Approximate values: calculated results with some random noise added.

For Ca(OH)2 on PtTeS (remark: unreliable, as it has next to no gap), approximate r2SCAN+rVV10 with HSE06 band edges gives the conduction band offset ΔEc (positive if lower in the bottom layer) as 4.27 eV.
For reference, the approximate r2SCAN migration energy in the (0 0 1) plane for copper hopping between interstitial positions in wurtzite BeO (P63mc, q=+1) is 0.41 eV.
Our approximate HSE06 estimate of the pair binding energy (neutral pair from neutral constituents, energy released on pairing) for O on P's site next to O on P's site in zinc-blende GaP (F-43m) (remark: the host may rearrange around O_P–O_P(0)) is 1.5 eV.
When As on C's site next to N on C's site in C (Fd-3m) is treated with approximate HSE06, the pair binding energy (As_{C}^{•} + N_{C}′ ⇌ (As_{C}-N_{C})^{×}, energy released on pairing) is 2.55 eV.
Applied to the Na interstitial at the interface between Si0.5Ge0.5 and the Ge(001) substrate (1.55×10¹⁴ atoms/cm²) (remark: the alloy is an ordered stand-in), approximate r2SCAN gives the segregation energy E_seg from the Si0.5Ge0.5 interior as 0.0 eV.
With approximate r2SCAN, the migration energy (Em) for three-dimensional transport for lanthanum hopping between interstitial positions in zinc blende InP (F-43m, q=+3) is 0.21 eV.
The approximate HSE06 functional places the metastable donor level (0/+) below Ec for a defect pair of a nitrogen atom occupying an oxygen lattice site and the oxygen vacancy in wurtzite ZnO (P63mc) at about -0.31 eV.
With exchange and correlation described by approximate r2SCAN, the average segregation energy per defect for W Σ3(112) GB + C_i (site 1, 2× cell) is about -2.02 eV.
Within approximate HSE06, the metastable triple donor level (2+/3+) below Ec for a carbon atom occupying an oxygen lattice site in c-In2O3 comes to about 1.39 eV.
For vacancy-assisted diffusion of substitutional tantalum on silver sites in fcc Ag (Fm-3m) (remark: The lowest form has the vacancy as far from the guest as the definition allows, so they may repel, and be kept together only by the definition), the formation energy of a vacancy expected from approximate r2SCAN is about 1.18 eV.
